Surrogate-model predictions for known or invented materials (not first-principles results)

* YGa<sub>5</sub>MoIr<sub>5</sub> in No. 176: ML-DFT-r2SCAN formation energy with SOC -0.51 eV atom⁻¹
* La<sub>2</sub>Rh<sub>3</sub>AgBi<sub>4</sub> in No. 115: ML-r2SCAN+rVV10 formation energy with SOC -0.52 eV atom⁻¹